Within ML-DFT (r2SCAN), Hf in dilute solid solution in Ir (space group Fm-3m) is found to have a solution enthalpy referenced to the pure solute element of -2.5 eV.
the Ni9WTa2 (112) surface (space group I4/mmm) was studied in ML-DFT (r2SCAN), where its workfunction equals 4.8 eV.